Surrogate-model predictions for materials that may not exist

Calculations on the a-Sc0.8Zn0.2O1.4/InAs interface with ML-r2SCAN with hybrid band edges (remark: a learned potential made the glass; this method failed a lab check) yield an electron injection barrier of 3.13 eV.

Calculations on the a-Hf0.8Al0.2O1.9/single-layer MoTe2 interface with ML-r2SCAN with hybrid band edges (remark: a learned potential made the glass; this method failed a lab check) yield an electron injection barrier of 1.77 eV.

With ML-r2SCAN with hybrid band edges, we obtain for the a-Zr0.5Zn0.5O0.91N0.39/GaN interface (remark: a learned potential made the glass; this method failed a lab check) an electron injection barrier of 0.60 eV.

Calculations on the a-YO1.09N0.27/Ge interface with ML-r2SCAN with hybrid band edges (remark: a learned potential made the glass; this method failed a lab check) yield an electron injection barrier of 1.84 eV.

Calculations on the a-YO1.29Sm0.14/4H-SiC interface with ML-r2SCAN with hybrid band edges (remark: a learned potential made the glass; this method failed a lab check; 4f levels left out) yield an electron injection barrier of -0.40 eV.

Calculations on amorphous B0.9Nb0.1O1.6 on Ge with ML-r2SCAN with hybrid band edges (remark: a learned potential made the glass; this method failed a lab check) yield an electron injection barrier of 2.99 eV.

Calculations on amorphous SrTiO3 on InGaAs2 with ML-r2SCAN with hybrid band edges (remark: a learned potential made the glass; this method failed a lab check) yield an electron injection barrier of 2.56 eV.

Calculations on the a-Ta0.8Tb0.2O2.3/InSb interface with ML-r2SCAN with hybrid band edges (remark: a learned potential made the glass; this method failed a lab check; 4f levels left out) yield an electron injection barrier of 2.55 eV.

Calculations on the a-Nd0.7Ti0.3O1.65/single-layer WS2 interface with ML-r2SCAN with hybrid band edges (remark: a learned potential made the glass; this method failed a lab check; 4f levels left out) yield an electron injection barrier of 2.86 eV.

Calculations on the a-Ba0.8Al0.2O0.8N0.2/4H-SiC interface with ML-r2SCAN with hybrid band edges (remark: a learned potential made the glass; this method failed a lab check) yield an electron injection barrier of -0.49 eV.

Calculations on the a-BScO3/4H-SiC interface with ML-r2SCAN with hybrid band edges (remark: a learned potential made the glass; this method failed a lab check) yield an electron injection barrier of 1.57 eV.

Calculations on amorphous LuBO3 on 4H-SiC with ML-r2SCAN with hybrid band edges (remark: a learned potential made the glass; this method failed a lab check) yield an electron injection barrier of 1.39 eV.

Calculations on the a-Hf0.8Dy0.2S1.38N0.35/4H-SiC interface with ML-r2SCAN with hybrid band edges (remark: a learned potential made the glass; this method failed a lab check; 4f levels left out) yield an electron injection barrier of 0.10 eV.

With ML-r2SCAN with hybrid band edges, we obtain for the a-Be0.5Si0.5O1.09N0.27/4H-SiC interface (remark: a learned potential made the glass; this method failed a lab check) an electron injection barrier of 2.32 eV.

Calculations on the a-Hf0.6In0.4O1.8/InGaAs2 interface with ML-r2SCAN with hybrid band edges (remark: a learned potential made the glass; this method failed a lab check) yield an electron injection barrier of 1.36 eV.

With ML-r2SCAN with hybrid band edges, we obtain for the a-Sc0.8Ge0.2O1.37N0.15/GaN interface (remark: a learned potential made the glass; this method failed a lab check) an electron injection barrier of 1.64 eV.

Calculations on amorphous Hf0.9Al0.1O1.19N0.51 on Ga2AsP with ML-r2SCAN with hybrid band edges (remark: a learned potential made the glass; this method failed a lab check) yield an electron injection barrier of 1.08 eV.

With ML-r2SCAN with hybrid band edges, we obtain for the a-In0.7Al0.3O0.91N0.39/4H-SiC interface (remark: a learned potential made the glass; this method failed a lab check) an electron injection barrier of -1.85 eV.

With ML-r2SCAN with hybrid band edges, we obtain for the a-Dy2Si2O7/GaN interface (remark: a learned potential made the glass; this method failed a lab check; 4f levels left out) an electron injection barrier of 2.78 eV.

With ML-r2SCAN with hybrid band edges, we obtain for amorphous Er0.7Hf0.3O1.65 on Ga2AsP (remark: a learned potential made the glass; this method failed a lab check; 4f levels left out) an electron injection barrier of 1.56 eV.

Calculations on amorphous AlPO4 on 4H-SiC with ML-r2SCAN with hybrid band edges (remark: a learned potential made the glass; this method failed a lab check) yield an electron injection barrier of 3.01 eV.

With ML-r2SCAN with hybrid band edges, we obtain for the a-La0.7B0.3O1.5/GaN interface (remark: a learned potential made the glass; this method failed a lab check) an electron injection barrier of 2.17 eV.

Calculations on the a-Ge0.5Ta0.5O1.37N0.59/InP interface with ML-r2SCAN with hybrid band edges (remark: a learned potential made the glass; this method failed a lab check) yield an electron injection barrier of 1.60 eV.

With ML-r2SCAN with hybrid band edges, we obtain for the a-Sc0.6Al0.4O1.09N0.27/InGaAs2 interface (remark: a learned potential made the glass; this method failed a lab check) an electron injection barrier of 2.64 eV.

With ML-r2SCAN with hybrid band edges, we obtain for the a-La0.5Ta0.5O1.71N0.19/4H-SiC interface (remark: a learned potential made the glass; this method failed a lab check) an electron injection barrier of 0.22 eV.

With ML-r2SCAN with hybrid band edges, we obtain for the a-Sc0.8Al0.2O1.5/GaN interface (remark: a learned potential made the glass; this method failed a lab check) an electron injection barrier of 1.91 eV.

Calculations on the a-Si0.9Dy0.1O1.95/single-layer MoS2 interface with ML-r2SCAN with hybrid band edges (remark: a learned potential made the glass; this method failed a lab check; 4f levels left out) yield an electron injection barrier of 2.95 eV.

With ML-r2SCAN with hybrid band edges, we obtain for the a-La0.8Y0.2O1.29N0.14/GaN interface (remark: a learned potential made the glass; this method failed a lab check) an electron injection barrier of 1.19 eV.

Calculations on the a-Ga0.9N0.1O1.6/Ge interface with ML-r2SCAN with hybrid band edges (remark: a learned potential made the glass; this method failed a lab check) yield an electron injection barrier of 0.46 eV.

Calculations on the a-Ta0.7Ga0.3O2.2/single-layer MoS2 interface with ML-r2SCAN with hybrid band edges (remark: a learned potential made the glass; this method failed a lab check) yield an electron injection barrier of 1.32 eV.

With ML-r2SCAN with hybrid band edges, we obtain for the a-Ta0.6Al0.4O2.1/single-layer MoS2 interface (remark: a learned potential made the glass; this method failed a lab check) an electron injection barrier of 1.51 eV.

With ML-r2SCAN with hybrid band edges, we obtain for the a-Al0.8La0.2O1.29P0.14/GaN interface (remark: a learned potential made the glass; this method failed a lab check) an electron injection barrier of 2.60 eV.